Formula  Space group  Case  Theory  Remark  Result
Ag2In2SnSe6  No. 9  -  ML-r2SCAN and r2SCAN+rVV10  -  ε∞ 7.60
Tl3PaSn2Te6  No. 156  -  ML-DFT-HSE06  -  predicted band gap Eg 0.99 eV
RbTaS2(10-10) surface  No. 194  from the bulk band edges  ML-r2SCAN+rVV10  -  E_vac − E_VBM 2.72 eV
LaZn5/GaAs(100) Schottky contact  -  -  ML-r2SCAN with HSE06 band edges  this method failed a lab check  Schottky barrier to the conduction band 0.33 eV